Machine-learning estimates, not calculations

At the ML-estimated HSE06 level, Sn on In's site next to interstitial Ga in InGaZnO4 (P2/m) (an ordered alloy) shows a complex binding energy for total charge +2 of -0.31 eV.

According to estimated HSE06, beryllium on the tin site next to a potassium atom at an interstitial site in rutile SnO2 has a binding energy with the Fermi level at mid-gap of 1.62 eV.